Calculated results with some random noise added

- GaN, C_Ga–C_Ga: approximate HSE06 (+/0) thermodynamic transition level above the valence band edge 2.41 eV
- monoclinic HfO2 [P21/c, no. 14], Sr_Hf–Ca_Hf: approximate HSE06 (remark: the host may rearrange around Ca_Hf–Sr_Hf(-2)) (2−/4−) thermodynamic transition level below the conduction band edge 3.08 eV
- 3C-SiC [F-43m, no. 216], As hopping between interstitial positions, q = +1, unpaired electrons: 2: approximate r²SCAN (remark: If the spin changes on the way, to 0 unpaired electrons, the barrier in r2SCAN could be as low as 3.18 eV; If the spin changes on the way, to 0 unpaired electrons, the barrier in HSE06 could be as low as 3.10 eV) migration energy (Em) for three-dimensional transport 3.78 eV